Ba7PbSe8O24 (space group P21, no. 4) / ML-r²SCAN with spin–orbit coupling / electronic band gap at the r2SCAN+SOC level 3.48 eV
SnS3 (space group P21212, no. 18) / ML-r²SCAN+rVV10 / energy separation ΔE to the next valence band 0.020 eV
Ca2Sb2Te5 (space group P-3m1, no. 164) / ML-r²SCAN+rVV10 / stiffness matrix element C11 71 GPa
ZrRu7O16 (space group I-4, no. 82) / ML-DFT (r2SCAN) / E_ZPE 72.5 meV/atom
MnPdHfS4 (space group Cm, no. 8) / ML-DFT (r2SCAN) / F_vib including zero-point energy at 298 K -15 meV/atom
PC10O6W3H8 (space group C2) / ML-r²SCAN+rVV10 shifted to the HSE06 gap / photon energy at which the direct absorption coefficient reaches 1 μm⁻¹ 2.53 eV
Rb3CsBe2F8 (space group P-3m1) / ML-DFT (r2SCAN) / r²SCAN energy gap without spin-orbit interaction 7.61 eV
Tm2O2(CN2) (space group P-3m1, no. 164) / ML-DFT (r2SCAN) / modulus of hydrostatic compression 140 GPa
Ir3Ru5 (space group R-3m, no. 166) / ML-DFT (r2SCAN) / resistivity scaling figure of merit ρλ for the best axis 4.59 ×10⁻¹⁶ Ω m²
Mg3Ir3Ti2B (space group P-62m, no. 189) / ML-DFT (r2SCAN) / Young's modulus 200 GPa
O2CuZn3 (space group P4/mmm, no. 123) / ML-DFT (r2SCAN) / ħω of the lowest plasmon 3.9 eV
In2Rh3Si2 (space group R3m, no. 160) / ML-DFT (r2SCAN) / interband part of Im ε(ω) at a photon energy of 0.75 eV 28.3
BaGe2Nb2O6 (space group P4/mmm, no. 123) / ML-r²SCANh / crystal density 6.04 g/cm³
Zr2W3Al (space group Pm, no. 6) / ML-DFT (r2SCAN) / speed of longitudinal sound waves 4.96 km s⁻¹
Mg2AlAgTe2S2 (space group I-42m) / ML-DFT (r2SCAN) / maximum ωLO(Γ) 430 1/cm
ThTa5B6 (space group C2/m, no. 12) / ML-DFT (r2SCAN) / imaginary part of the relative permittivity at 633 nm 20.6